Wherever a method is named below, the value is a machine-learned estimate of what it would give, not a calculation or measurement. Some random noise has been added.

When P at a site normally held by Si at the boundary between Si(111) and a film of Ti$_{2}$In$_{5}$ (relaxed from COD 7222709) (remark: an idealized interface) is treated with ML-r²SCAN, the segregation energy (best interface site versus semiconductor bulk, negative values favour pile-up) is -1.20 eV.
ML-r²SCAN | an overlayer of Sn(100) on Al-terminated V$_{2}$AlC(0001) (211 MAX type) with 10.4 Cl atoms per square nanometre at the buried interface (remark: not checked against measurements) | relaxed adhesion energy (work per area to split the interface, minimized over which surface keeps the impurity) | 0.2 J/m²
The ML-HSE06 functional places the binding energy (positive if they attract) (between neutral defects) for a V_Zr-Be_Si pair in zircon-type ZrSiO4 at -0.30 eV.
In ML-r²SCAN, the relaxed separation work associated with Pb(001) bonded to TaSi$_{2}$(10$\bar{1}$1) (C40 type) with 9.9e14 atoms/cm² of O in between (remark: not checked against measurements) is 0.02 J/m².
[ML-HSE06] The binding energy (positive if they attract) (between neutral defects) for the Sr_Mg–Au_Mg center in magnesium oxide is about 1.17 eV.
Evaluating the interfacial work of separation (both surfaces relaxed, impurity retained by the one that binds it more strongly) for Cu(111) on B-terminated Mo$_{2}$B(001) (CuAl2 type) with 9.0 atoms of B per square nanometre trapped beneath the film (remark: not checked against measurements) with ML-r²SCAN gives 3.2 J/m².
Next is the copper interstitial complexed with a silicon dopant on a gallium site in zinc-blende GaSb, where ML-HSE06 puts the binding energy of the complex for neutral pair from neutral constituents (positive if bound) at 0.1 eV.
In the case of Na on Si's site next to Se on Ge's site in zinc-blende SiGe (F-43m, an ordered alloy), the binding energy (neutral pair from neutral constituents, positive if bound) from ML-HSE06 is 3.0 eV.
For Coᵢ–Clᵢ in zinc-blende SiC, ML-HSE06 gives the binding energy of the complex (neutral pair from neutral constituents, positive means attraction) as about 2.28 eV.
The association energy (> 0 is attractive) for neutral pair from neutral constituents that ML-HSE06 assigns to the cadmium-phosphorus pair (CdGe–PGe) in diamond-cubic germanium is 1.86 eV.
As for Mo(110) on B-terminated TiB$_{2}$(0001) (aluminium diboride type) with 6.3 atoms/nm² of S where the two meet (remark: this method has passed no lab check, and failed one on pairs that react), the film-substrate work of separation (including relaxation, with the impurity remaining on the surface where it is more stable) with ML-r²SCAN+rVV10 comes out at 1.61 J/m².
ML-r²SCAN+rVV10 puts the relaxed separation work for the Fe(110)-on-Zr-terminated ZrB$_{2}$(0001) (aluminium diboride type) interface carrying F at a dose of 3.8e14 cm^-2 (remark: this method has passed no lab check, and failed one on pairs that react) at 2.64 J/m².
Question: For interstitial Pt next to interstitial Ti in cubic Y2O3 (Ia-3), what is the binding energy (neutral defects, isolated defects minus complex) in ML-HSE06? Answer: about 2.6 eV.
The ML-r²SCAN number for the segregation energy of the TaNi$_{2}$/Si(111) interface with an interstitial F atom (remark: an idealized interface) is -1.1 eV.
[ML-r²SCAN+rVV10] The work of separation (relaxed, with the impurity staying on whichever surface gives the lower energy) for the Ni(111)/Y$_{2}$O$_{3}$(110) (bixbyite type) boundary decorated with 6.3 atoms/nm² of C (remark: this method failed a lab check: a work of adhesion's change between two substrates) is 1.5 J/m².
ML-HSE06 | substitutional silver on the aluminum site complexed with substitutional selenium on the oxygen site in alpha-Al2O3 | binding energy E_b (> 0 is attractive) for neutral defects | about 1.7 eV
